Crystal; Space group; System; Functional; Remark; Result
orthorhombic TaYON2(011) surface; Fmmm; from the bulk band edges; ML-HSE06; -; ionization potential (IP) 5.48 eV
Hf0.76Ta0.18Ti0.06O2.09 glass; -; -; ML-r²SCAN; a learned potential made the glass; zero-frequency dielectric constant 19.6
tetragonal Fe2Mn3Ra3Se8S8; P4/m; -; ML-r²SCAN+rVV10; -; E_f -1.04 eV/atom
β-(AlxGa1−x)2O3 (x = 0.375)–β-AlxIn1−xGaO3 (x = 0.5) heterointerface grown on β-Al0.75In0.25GaO3(010); -; -; an ML model of a dielectric-dependent hybrid+SOC; this method failed a lab check; CBM of the second layer relative to the first layer -0.89 eV
CaCu4Mn; P-6m2; -; ML-r²SCAN; -; bulk resistivity at room temperature 13.5 uOhm cm
hexagonal CoNaI3; P6_3/mmc; -; ML-HSE06; -; estimated Eg 2.74 eV
monoclinic Ga2MgBa2P4; C2/m; La(Ba) defect; ML-r²SCAN with HSE06 band edges; further charges may be stable; (+/0) level relative to the valence band maximum 0.87 eV
Mg8B5N10I; Imma; Ge on B's site; ML-r²SCAN with HSE06 band edges; further charges may be stable; (0/−) level relative to the valence band maximum 2.60 eV
silver tantalate–barium zirconate heterointerface grown on PbHf0.5Ti0.5O3(001); -; -; an ML model of a dielectric-dependent hybrid+SOC; this method failed a lab check; CBM of the second layer relative to the first layer 1.16 eV
Ti2Al; I4/mcm; (001) surface; ML-r²SCAN; -; ΔE_ads(NH3) at the r²SCAN level -1.32 eV
BaCuAsS4; I-4; (103) surface; ML-r²SCAN+rVV10; -; surface energy 0.39 J/m^2
monoclinic Al7BN8; Cm; N(B) defect; ML-HSE06; further charges may be stable; (+/0) level relative to the valence band maximum 1.87 eV
triclinic C28H30N4NiO8; P-1; -; ML-r²SCAN+rVV10; -; mh 13.6 mₑ
vanadium digermanide/gallium phosphide (100); -; -; ML-r²SCAN; -; interface energy E_int 1.08 J/m^2
F-43m GaSb(100) on I4/mmm Ba2ZrO4(001), fit 2; -; -; ML-r²SCAN+rVV10 with HSE06 band edges; -; VBM of the film relative to the substrate 3.52 eV
monoclinic Ti3K4S14; C2/c; v(Ti) defect; ML-r²SCAN+rVV10 with HSE06 band edges; further charges may be stable; (+/0) level relative to the valence band maximum 0.24 eV